Surrogate-model predictions for known or invented materials

Calculations on Mg4V2Cu9Pd12 (P2/m) with ML-r²SCAN yield a room-temperature resistivity of 21 uOhm cm.
With ML-r²SCAN, we obtain for Y21Sc10Sn7Sb3S17 (P-1) a room-temperature resistivity of 59 uOhm cm.